Estimates, from a fitted model

# ML-estimated thermal conductivity [W/(m K)]; ML-estimated Young's modulus [GPa]; ML-estimated melting point [kelvin]
LaCl<sub>3</sub>O<sub>9</sub> [Cc] is 1.74, 35, 600
Rb<sub>3</sub>LaBi<sub>2</sub> is 0.77, 21, 1100
In2Se3SNi is 1.99, 47, 1200
Cu<sub>0.75</sub>Ag<sub>0.17</sub>Li<sub>0.03</sub>InTe<sub>2</sub> is 1.74, 47, 1000
BeSiAs2 is 63, 140, 1700
Cd<sub>0.09</sub>Cu<sub>0.91</sub>Te is 10.5, 53, 960
CeTe<sub>2</sub>O<sub>8</sub> is 3.76, 120, 1300
Cs2MgSb4S8 is 0.68, 31, 890
Ba<sub>0.1</sub>Cd<sub>0.9</sub>F<sub>2</sub> is 1.96, 77, 1300
Cs3Ag2I2Cl3 is 0.263, 17, 680
BeSnAs<sub>2</sub> is 11.1, 100, 1200
TlVSO<sub>4</sub>F<sub>2</sub> is 1.12, 34, 740
ZrSb<sub>3</sub> [I4/mmm] is 12.7, 100, 1400
Mg<sub>3</sub>Nb<sub>2</sub>S<sub>8</sub> is 1.45, 78, 1400
Sr3Al2In3P7 is 2.61, 90, 1500
Pr<sub>2</sub>OBr<sub>2</sub> is 2.10, 46, 1300
Eu<sub>21</sub>Cd<sub>4</sub>Pt<sub>18</sub> is 10.8, 73, 1500
In<sub>4</sub>Si<sub>3</sub>O<sub>12</sub> is 5.9, 190, 2000
Hf<sub>0.96</sub>Zr<sub>0.04</sub>C<sub>0.82</sub> [Fm-3m] is 29.3, 380, 3600
Tm3InN0.4Sb0.6 [Pm-3m] is 16.2, 130, 2000
CrFeO<sub>2</sub> is 6.5, 160, 2100
GeCl<sub>2</sub> [Pnma] is 1.51, 23, 420
NaLaHf<sub>2</sub>O<sub>6</sub> is 2.64, 210, 2500
KCr<sub>3</sub>Br<sub>10</sub> is 0.94, 23, 760